Machine-learning estimates, not calculations

crystal  functional  remark  work of separation [J/m²]
MgIn<sub>2</sub>S<sub>4</sub>(100) [Fd-3m]/CdO(100) [Fm-3m] stack  ML-r2SCAN+rVV10  -  0.55
PdGa(111) [P2<sub>1</sub>3]/BAs(111)A [F-43m] stack  ML-r2SCAN+rVV10  this method failed a lab check: work of separation  2.75